{"formula": "SrLa2Sn2Pd2", "sg": "Pnma, orthorhombic", "case": "(001) surface plane", "xc": "ML-DFT (r2SCAN)", "work function φ [eV]": 2.67}
{"formula": "Y3Au7In4", "sg": "C2/m, monoclinic", "case": "(100) surface plane", "xc": "ML-DFT (r2SCAN)", "work function φ [eV]": 4.01}